Predictions of a model fitted to DFT for real and hypothetical materials (not calculations):

orthorhombic Pa$_{3}$Nb$_{8}$W$_{3}$Au$_{2}$ (Pmmm) was studied in ML-r2SCAN meta-GGA, where its Im ε$_{inter}$ at ħω = 2 eV equals 28.
Within ML-DFT (PBEsol), VB3 (C2/m) is found to have an E of 572 GPa.
Within ML-r2SCAN+rVV10, triclinic TlPaH$_{2}$Cl$_{8}$ (P$\bar{1}$) is found to have a formation energy with SOC of -1.5 eV atom⁻¹.
Within ML-r2SCAN meta-GGA, orthorhombic BaNiC$_{2}$ (Amm2) (calculated at 300 K) is found to have a four-phonon share of heat-carrying phonon scattering in per cent of 5.5.
Within ML-r2SCAN shifted to the HSE06 gap, tetragonal BaCu$_{4}$TiO(VO$_{4}$)$_{4}$ (P42$_{1}$2) is found to have an optical absorption edge at 1 μm⁻¹ (direct transitions only) of 3.7 eV.
Within ML-r2SCAN+rVV10 and r2SCAN, rhombohedral AlTe$_{2}$RhS$_{2}$ (R3m) is found to have a piezoelectric voltage constant g$_{33}$ maximized over crystal orientation of 111 mV m/N.
Within ML-r2SCAN meta-GGA, orthorhombic PdGe$_{3}$ (Cmmm) is found to have a net magnetic moment μ of 0.00 μB/atom.
orthorhombic Cs$_{4}$Ni$_{2}$PdF$_{10}$ (Cmc2$_{1}$) was studied in ML-r2SCAN meta-GGA, where its average energy of the polar longitudinal-optic modes equals 27 meV.
Ta6RhTe (Cmcm) was studied in ML-r2SCAN meta-GGA, where its average speed of sound equals 2.1 km s⁻¹.
Within ML-r2SCAN meta-GGA, Ag2InBS4 (P21) is found to have a mean phonon frequency of 236 cm-1.
tetragonal PdNiRh$_{2}$ (P4/mmm) was studied in ML-r2SCAN meta-GGA, where its C12 equals 136 GPa.
CaPd2In2 (P4/nmm) was studied in ML-r2SCAN meta-GGA, where its optical reflectivity R at 650 nm equals 76 %.